Surrogate-model predictions

Calculations on the Ta_Hf-Sn_Hf associate in polar orthorhombic hafnium(IV) oxide [Pca2_1, orthorhombic] with surrogate HSE06 (remark: shallow levels aren't counted) yield a trap level E_t − E_v (1-/2-) of 4.96 eV.
Calculations on the W_Al-Sb_Al associate in alpha-aluminum(III) oxide [R-3c, rhombohedral] with ML-estimated HSE06 (remark: shallow levels aren't counted) yield a trap depth E_c − E_t (4+/3+) of 5.67 eV.
With ML-predicted HSE06, we obtain for the Ni_i-P_As associate in cubic gallium monoarsenide an E_b for E_F at midgap (positive if bound) of 0.15 eV.
With surrogate HSE06, we obtain for the v_N-Sr_Al associate in wurtzite aluminium nitride (remark: shallow levels aren't counted) a trap depth E_c − E_t (1+/0) of 3.73 eV.
With ML-estimated HSE06, we obtain for Al on Zr's site next to Si on Zr's site in monoclinic ZrO2 [P21/c] (remark: shallow levels aren't counted) a trap level E_t − E_v (1-/3-) of 5.05 eV.